ML estimates for known or invented materials (not first-principles results):

- CsLaBr4(210) surface [I41/amd]: ML-r2SCAN+rVV10 ionization energy 6.9 eV
- amorphous Si66Sc34 oxynitride with 18% N: ML-HSE06 (remark: a learned potential made the glass) estimated band gap (tail states included) 4.5 eV
- Co2NiPt3 [P-42m]: ML-r2SCAN modulus of rigidity 97 GPa
- P-3m1 SrMg2As2(10-11) on Pnma Bi2S3(100): ML-r2SCAN+rVV10 with HSE06 band edges valence band offset ΔEv (positive if lower in the substrate) 1.4 eV
- hexagonal Co(10-10)/hexagonal AlN(11-20) contact: ML-r2SCAN+rVV10 with HSE06 band edges (remark: this method failed a lab check) Schottky barrier to the conduction band 3.0 eV
- ZrC(100)/single-layer WSe2: ML-r2SCAN+rVV10 with HSE06 band edges (remark: this method failed a lab check) Schottky barrier to the conduction band 0.5 eV
- fcc Cu, Ba at infinite dilution: ML-r2SCAN solution energy E_sol (elemental solute reference) 4.3 eV
- BiNbS4 [C2/c]: ML-r2SCAN+rVV10 estimated band-gap energy 0.6 eV